* SnGeS4 (space group P212121, orthorhombic): ML-r2SCAN+rVV10 elastic constant (C12) 9 GPa